ML-HSE gives C16H11Cl4CsO6 (P-1) an estimated energy band gap of 4.21 eV.